Approximate values: calculated results with some random noise added.

In approximate r²SCAN+rVV10 with HSE06 band edges, the electron barrier from Si₂CN₄ into Ca₃PN associated with Si₂CN₄(100) [Aea2] covered by Ca₃PN(110) [Pm-3m] is about -1.1 eV.
The approximate hybrid DFT (HSE06) transition level ε(0/-1) measured down from the CBM for substitutional oxygen on the sulfur site adjacent to substitutional fluorine on the sulfur site in 2H-molybdenum disulphide (P6₃/mmc, hexagonal) is about -0.1 eV.
The shift in band alignment of Al₀.₂₅Ga₀.₇₅N with respect to GaN obtained with approximate DFT (r2SCAN) for antimony substituted for nitrogen at the interface of Al₀.₂₅Ga₀.₇₅N grown on GaN(0001) (2.85×10¹⁴ per cm²) is -0.13 eV.
Estimated ΔΦ_Bn for substitutional Sn on Si site 1 of plane 3, with 4 Si nearest neighbors, in sample 11 of an amorphous Ti₀.₅₀Si₀.₅₀ contact to Si (approximate r²SCAN (VASP, unrelaxed, k points: 4, spin orbit: False)): 0.07 eV.
The transition level ε(+2/0) measured from the VBM obtained with approximate DFT (r2SCAN) for an oxygen vacancy adjacent to substitutional carbon on the silicon site in low quartz (silica) (remark: C_Si–v_O(+2) may not be converged; C_Si–v_O(0) may not be converged; C_Si–v_O(0) has rearranged away from the named sites) is 2.80 eV.
With approximate DFT (r2SCAN), the metastable transition level ε(+1/0) measured from the VBM for substitutional gallium on the cadmium site adjacent to substitutional chlorine on the tellurium site in zinc-blende cadmium telluride is 0.8 eV.
At the approximate DFT (r2SCAN) level, the energy on the substitutional site in the first atomic layer of Si relative to the main interface site for Sn substituting for Ge or Si at the Ge/Si(110) heterointerface (1.59×10¹⁴ per cm²) is about 0.02 eV.
For the transition level ε(+4/0) measured from the VBM for Al on Si's site next to B on C's site in 4H-SiC (P63mc), the approximate DFT (r2SCAN) value is about -0.56 eV.
The short answer is that the approximate hybrid DFT (HSE06) transition level ε(+1/0) measured down from the CBM for hydrogen in an interstitial position adjacent to substitutional yttrium on the zirconium site in baddeleyite (zirconium dioxide) is 5.14 eV.
Modelling interstitial calcium diffusion in WSe₂ (tungsten diselenide) (P6₃/mmc, hexagonal, bulk 2H, q = +2) (remark: r2SCAN's barrier changed by -0.26 eV from the smaller supercell to the larger, so it may not be converged in the cell's size) with approximate DFT (r2SCAN), one finds that the barrier to migration along the (0 0 1) plane is 1.44 eV.
The predicted segregation energy from bulk Si₀.₇₅Ge₀.₂₅ for the O interstitial at the interface between the Si layer and the underlying Si₀.₇₅Ge₀.₂₅(001) (1.66×10¹⁴ per cm²) (remark: the alloy is an ordered stand-in; a nearly equal site gives another shift), using approximate DFT (r2SCAN), is -0.02 eV.
Note that the approximate hybrid DFT (HSE06) complex binding energy (neutral defects, positive means attraction) for C on S's site next to C on S's site in 2H-WS2 (P63/mmc) is about 1.0 eV.
We report the approximate r²SCAN+rVV10 with HSE06 band edges hole barrier from GeI₂ into Mo₀.₅W₀.₅S₂ for monolayer W₀.₅Mo₀.₅S₂ stacked on monolayer GeI₂ (remark: this method failed a lab check: barrier for holes) as -0.19 eV.
